Surrogate-model predictions

4H-SiC, Ti on Si's site next to interstitial Co by ML-predicted HSE06 -> neutral binding energy 0.83 eV
diamond, single Pt atom replacing C next to the O-on-C substitution by surrogate HSE06 -> binding energy for O_C(0) + Pt_C(0) → O_C–Pt_C(0) 4.47 eV
wurtzite GaN (P63mc), nearest-neighbour pair of one Be atom in an interstitial position and a single N vacancy by ML-predicted HSE06 -> binding energy, neutral complex from neutral partners 2.69 eV
α-Al2O3, Lu at a site normally held by Al next to the Be-on-Al substitution by ML-HSE06 -> binding energy (attraction positive) for Be_Al(0) + Lu_Al(0) → Be_Al–Lu_Al(0) 0.45 eV
2H-MoS2, Sr_Mo-C_i pair by estimated HSE06 -> binding energy (positive if they attract) (between neutral defects) 2.59 eV
β-Ga2O3, Cl on O's site next to interstitial Li by ML-estimated HSE06 -> binding energy for all-neutral constituents -0.35 eV
monoclinic ZrO2 (P21/c), P substituting for O beside As at a Zr site by surrogate HSE06 -> binding energy (positive if they attract) (As_Zr(+1) + P_O(+3) → As_Zr–P_O(+4)) 1.91 eV
quartz (SiO2) (P3221), empty Si lattice site directly beside N on the O sublattice by surrogate HSE06 -> binding energy (positive if they attract) (N_O(-1) + v_Si(0) → N_O–v_Si(-1)) 3.27 eV
bixbyite In2O3 (Ia-3), tin on the indium site next to a N_i interstitial by ML-HSE06 -> fixed-charge binding energy for Sn_In(+1) + N_i(+2) → Sn_In–N_i(+3) -0.73 eV
ZrSiO4 (I41/amd), interstitial Li as a nearest neighbour of O at a site normally held by Si by estimated HSE06 -> neutral binding energy 3.49 eV
zinc-blende InP, complex of Ga at a P site and an In_i interstitial by surrogate HSE06 -> binding energy of the -1 complex 1.34 eV
o-HfO2 (Pca21), Si_Hf-W_Hf complex by ML-HSE06 -> binding energy (positive if they attract) (Si_Hf(-2) + W_Hf(-2) → Si_Hf–W_Hf(-4)) -0.07 eV
HfZrO4 (Pc), substitutional Ti on the Zr site in the first coordination shell of one Ag atom in place of a host Zr atom, an ordered alloy by ML-predicted HSE06 -> fixed-charge binding energy for Ag_Zr(-2) + Ti_Zr(0) → Ag_Zr–Ti_Zr(-2) 0.32 eV
zinc-blende GaAs, complex of an As_Ga substitution and substitutional Hf on the Ga sublattice by estimated HSE06 -> energy lowering upon pairing, As_Ga(+1) + Hf_Ga(+1) → As_Ga–Hf_Ga(+2) -0.2 eV
cuprite Cu2O, single Ga atom replacing O and the La-on-Cu substitution on neighbouring sites by estimated HSE06 -> binding energy (positive if they attract) (Fermi level at the valence band's top) -0.45 eV
fluorite CaF2, substitutional phosphorus on the calcium sublattice next to an oxygen atom at an interstitial site by ML-HSE06 -> binding energy of the -1 complex 2.63 eV
crystalline InGaZnO4, with Ga and Zn ordered in rows, O on In's site next to Sn on Ga's site by ML-predicted HSE06 -> complex binding energy, O_In(0) + Sn_Ga(+1) → O_In–Sn_Ga(+1) 0.24 eV
zinc-blende AlAs (F-43m), interstitial Co atom in the first coordination shell of F occupying one As site by ML-estimated HSE06 -> binding energy (attraction positive) for F_As(0) + Co_i(+1) → F_As–Co_i(+1) 0.75 eV
cubic Y2O3 (Ia-3), nearest-neighbor pair of substitutional Te on the O sublattice and C at an O site by ML-estimated HSE06 -> fixed-charge binding energy for C_O(+4) + Te_O(0) → C_O–Te_O(+4) 1.76 eV
MgO (Fm-3m), In_Mg-Na_i complex by surrogate HSE06 -> fixed-charge binding energy (q = +1) 0.07 eV
zinc-blende BN, nearest-neighbour pair of a single B vacancy and the Sr_B substitutional defect by ML-estimated HSE06 -> binding energy for Sr_B(-1) + v_B(-3) → Sr_B–v_B(-4) -0.07 eV
rutile TiO2, one Na atom in an interstitial position as a nearest neighbour of B on the Ti sublattice by estimated HSE06 -> charge-conserving binding energy for B_Ti(-1) + Na_i(+1) → B_Ti–Na_i(0) 0.45 eV
diamond cubic Si (Fd-3m), Zn_Si-Na_i complex by estimated HSE06 -> binding energy evaluated at the conduction band's bottom 1.12 eV
HfSiO4 (I41/amd), vacant Hf site as a nearest neighbour of substitutional Be on the Si site by ML-predicted HSE06 -> binding energy associated with Be_Si(-2) + v_Hf(-4) → Be_Si–v_Hf(-6) -2.21 eV
α-quartz GeO2 (P3121), F on O's site next to interstitial Cl by surrogate HSE06 -> Fermi-level-dependent binding energy at mid-gap 1.04 eV
wurtzite ZnO (P63mc), Mg occupying one Zn site directly beside a single La atom replacing Zn by ML-HSE06 -> binding energy with the Fermi level at the valence band's top 0.02 eV
wurtzite AlN (P63mc), nearest-neighbor pair of a C atom at an interstitial site and Zr replacing an Al atom by surrogate HSE06 -> binding energy (positive if they attract) (Zr_Al(+1) + C_i(-2) → Zr_Al–C_i(-1)) 2.47 eV
zincblende Si0.5Ge0.5, vanadium atom occupying a silicon lattice site neighboring the potassium interstitial, ordered arrangement of the alloy atoms by ML-hybrid DFT (HSE06) -> binding energy of the complex (positive means attraction) for vanadium_Si′ + K_i^{•} -> (vanadium_Si–K_i)^{×} 0.63 eV
zinc-blende GaSb (F-43m), C_i-N_i pair by ML-HSE06 -> charge-conserving binding energy for C_i(0) + N_i(-1) → C_i–N_i(-1) 1.28 eV
rhombohedral LaAlO3, complex of the Mn interstitial and substitutional Be on the La site at nearest-neighbour separation by ML-predicted HSE06 -> complex binding energy, Be_La(-2) + Mn_i(-1) → Be_La–Mn_i(-3) 1.7 eV
2H-WSe2, Sn_W-Be_i complex by surrogate HSE06 -> binding energy (positive if they attract) (between neutral defects) 3.05 eV
β-Si3N4 (P63/m), one Zr atom in place of a host Si atom with Sn on the Si sublattice as its nearest neighbour by ML-HSE06 -> complex binding energy with E_F at the valence band's top -0.09 eV